Estimates, from a fitted model

# ML-estimated elastic modulus [gigapascals]; ML-estimated Debye temperature Θ_D [K]; ML-estimated mean atomic volume [Å³]; ML-estimated bulk modulus [GPa]; ML-estimated thermal conductivity [W/(m K)]
Ta0.264Nb0.066Fe0.22Al0.45, 260 438 14.78 176 7.9
Ti0.89In0.11, 130 373 17.89 105 5.8
Ni2SbY2, 100 271 20.1 90 13
MgRh3 (space group Pm-3m), 210 371 14.36 181 45
Cu21Al6Sb2, 140 327 13.07 122 47
Gd0.3Sm0.7Mn2Ge2, 140 350 17.82 92 3.1
Ti0.9Zn6Pb4.8Ge1.2, 58 175 21.2 60 10
K3BO3, 36 304 16.99 38.6 1.5
Al0.286Ga0.75Ni0.916Pt0.046, 150 368 12.53 161 34
Mn2.8Ga0.85Ge0.15, 160 379 13.70 90 7.0
AlCrFe1.92Ag0.08 (space group Fm-3m), 200 476 12.14 160 11
Ti0.9Nb0.1C, 470 895 10.56 248 35
Sr8Ga8.5Si37.5, 110 413 20.3 74 11
Zr0.92Lu0.08, 100 260 23.7 86 14
Dy5In5Al12Fe4Ge6, 120 329 18.69 92 12
Ti0.912Zr0.048V0.21Cr1.83, 180 469 13.89 176 25
ZnCrCo2Ge2, 190 408 13.31 146 15
BaAsO3, 73 307 16.89 58 2.1
Nb2S5, 73 293 20.0 46.4 3.0
Hf0.3Zr0.7B2, 525 826 10.08 240 100
TaC0.2N0.8, 506 467 10.70 349 50
Ba0.04Ca0.96O, 180 604 14.25 110 12
SrSnS3, 70 286 23.0 59 1.0
InCu2Pt, 130 253 14.51 152 80
RhB2, 300 593 8.92 260 49
CeEr7S12, 90 284 22.8 81 1.4
Rb0.7Cs1.3PdC2, 33 169 28.3 29.3 1.8
Hf0.79Ni2Sn2.21, 160 300 17.29 133 17
Nb0.486Ta0.054Mn0.37Tl0.09, 190 332 16.00 171 10
Nb2.58Mn0.42, 120 301 17.21 181 31
Sc1.1Yb0.9Si2O7, 200 567 11.99 158 5.0
Hf6PrSiC4, 280 414 15.70 167 19